Estimates, from a fitted model

For each compound: ML-estimated volume per atom [Å³]; ML-estimated formation energy [eV/atom]; ML-estimated elastic modulus [GPa]; ML-estimated Debye characteristic temperature [K]
Rb2Na4Zn2O5, 16.1 -1.60 55 322
MnRe2O6, 10.9 -1.79 220 469
YNi2Rh, 15.4 -0.47 160 327
Rb2GaNiF7, 14.7 -2.84 75 352
DyNiGa, 18.0 -0.64 100 280
K2NiAlH7, 12.7 -0.25 40 376
Ba4SbAsO, 34 -1.68 53 187
Li2V2C2O13NH7, 10.2 -1.57 39 375
NdGaO, 18.2 -2.27 110 311
BaK2Sb4S8 (P-1), 28 -0.85 31 191
InSn2F5, 17.6 -2.19 34 197
NdAsS4, 24 -1.06 48 255
ScGeHO4, 10.9 -2.51 150 547
Tb5Sb3 (P63/mcm), 28 -1.14 100 225
CaGaAsS, 24 -1.25 69 296
Zr0.07Nb0.93, 18.4 -0.03 80 258
Tb0.94CdIr0.06F6, 13.7 -3.18 59 274
Ba0.6La0.4FeO2.833 (Pm-3m), 12.7 -2.58 200 451
GaKCr2H2O9, 13.1 -1.72 50 352
HoTe1.8Se0.2FO5, 14.9 -2.16 68 267
CaV2Ni2O8, 11.8 -2.27 130 487
lithium chloride monoammoniate, 11.3 -0.88 30 373
Ba2GaF7, 15.2 -3.74 69 296
Li4EuS2NO8 (P21/c), 11.4 -2.17 75 418